Calculated results with some random noise added

Formula  Symmetry  Case  Method  Remark  Result
GaAs  F-43m  Sn migration by the interstitial mechanism, zinc-blende, charge 0  approximate DFT-HSE06  The lowest form's or the saddle's largest moves, in the smaller cell and then in HSE06, add up to over 0.8 Å, so HSE06's value is less sure  3D migration barrier 1.26 eV
Al2O3  R-3c  Mo migration by the interstitial mechanism, corundum, charge +2, unpaired electrons: 2  approximate DFT-HSE06  1 of the search's elastic bands or relaxations gave no result, which could hide a lower path  migration barrier along [0 0 1] 3.76 eV
orthorhombic yttrium fluoride  Pnma  diffusion of interstitial zinc, +2 charge state  approximate DFT-r2SCAN  -  migration barrier along [0 1 0] 1.68 eV
zinc blende ZnS  F-43m  diffusion of interstitial hydrogen, -1 charge state  approximate DFT-r2SCAN  -  3D migration barrier 0.96 eV
bulk 2H-tungsten disulfide  P63/mmc  diffusion of interstitial aluminum, +1 charge state  approximate DFT-r2SCAN  r2SCAN's barrier changed by -0.12 eV from the smaller supercell to the larger, so it may not be converged in the cell's size  migration barrier in the (0 0 1) plane 1.35 eV
indium phosphide  -  diffusion of interstitial molybdenum, +1 charge state, unpaired electrons: 5  approximate DFT-r2SCAN  The test that the top is a first-order saddle didn't settle  3D migration barrier 1.02 eV
magnesium oxide  -  diffusion of interstitial bromine, +1 charge state  approximate DFT-r2SCAN  The lowest form's or the saddle's largest moves, in the smaller cell and then in HSE06, add up to over 0.8 Å, so HSE06's value is less sure  3D migration barrier 1.6 eV
ZnSe  F-43m  Cl migration by the interstitial mechanism, zinc-blende, charge -1  approximate DFT-HSE06  -  3D migration barrier 1.03 eV
ruthenium  -  ruthenium-vacancy-assisted migration of ruthenium-site indium  approximate DFT-r2SCAN  -  3D migration barrier 2.26 eV
BN  P63/mmc  Ag migration by the interstitial mechanism, hexagonal, charge +1  approximate DFT-r2SCAN  -  migration barrier in the (0 0 1) plane 0.14 eV
zircon-type hafnium silicate  I41/amd  diffusion of interstitial cobalt, neutral, unpaired electrons: 1  approximate DFT-r2SCAN  -  migration barrier along [0 0 1] 0.86 eV
aluminum nitride  -  diffusion of interstitial oxygen, neutral  approximate DFT-r2SCAN  -  3D migration barrier 1.9 eV
rutile tin dioxide  P42/mnm  diffusion of interstitial zinc, +2 charge state  approximate DFT-r2SCAN  The lowest form's or the saddle's largest moves, in the smaller cell and then in HSE06, add up to over 0.8 Å, so HSE06's value is less sure  migration barrier along [0 0 1] 0.04 eV
TiO2  I41/amd  Mo migration by the interstitial mechanism, anatase, charge +4  approximate DFT-r2SCAN  If the spin changes on the way, to 2 unpaired electrons, the barrier in r2SCAN could be as low as 1.45 eV; If the spin changes on the way, to 2 unpaired electrons, the barrier in HSE06 could be as low as 1.45 eV  3D migration barrier 2.28 eV
rhodium  -  rhodium-vacancy-assisted migration of rhodium-site gold  approximate DFT-r2SCAN  -  3D migration barrier 1.83 eV
bulk 2H-tungsten diselenide  P63/mmc  diffusion of interstitial germanium, neutral, unpaired electrons: 2  approximate DFT-r2SCAN  r2SCAN's barrier changed by -0.14 eV from the smaller supercell to the larger, so it may not be converged in the cell's size; If the spin changes on the way, to 0 unpaired electrons, the barrier in r2SCAN could be as low as 0.63 eV; If the spin changes on the way, to 0 unpaired electrons, the barrier in HSE06 could be as low as 0.56 eV  migration barrier in the (0 0 1) plane 0.66 eV